Estimates, from a fitted model

The room-temperature ML-estimated P-wave velocity of Pd2.456Au0.6477F0.0563Pb0.84 is 3.8 km s⁻¹.